ML-DFT-r2SCAN gives SrAlO(BO3) (#56) an average electron effective mass of 0.51 m_e.
ML-DFT-r2SCAN predicts that LiMgSbO4 (#74) has an average electron effective mass of 0.45 m_e.
ML-r²SCAN+rVV10 predicts that Ba(S2)F2 (C2/m) has an average electron effective mass of 1.33 m_e.
ML-r²SCAN+rVV10 predicts that weberite Ca2Sb2O7 has an average electron effective mass of 0.37 m_e.
ML-r²SCAN, over all directions gives Ba3V3Se4S8 (#167) an average electron effective mass of 7.4 m_e.
ML-r²SCAN+rVV10 gives RbAlP2S7 (#5) an average electron effective mass of 1.25 m_e.
ML-HSE06+SOC gives Mn6Cu2Se4S3O (#15) an average electron effective mass of 1.33 m_e.
ML-DFT-r2SCAN predicts that Y3MnCuBIrS9 (#4) has an average electron effective mass of 3.0 m_e.
ML-DFT-r2SCAN predicts that Ca2BaO3 (Immm) has an average electron effective mass of 0.58 m_e.
ML-r²SCAN+rVV10 predicts that Cs2MgTe2 (#139) has an average electron effective mass of 0.32 m_e.
ML-r²SCAN+rVV10 gives Fr2Rb2HPdBr5 (P212121) an average electron effective mass of 5.8 m_e.
ML-HSE06 with spin-orbit coupling where it matters, over all directions predicts that C14H15NO2 (#41) (carriers: electrons) has an average electron effective mass of 4.7 m_e.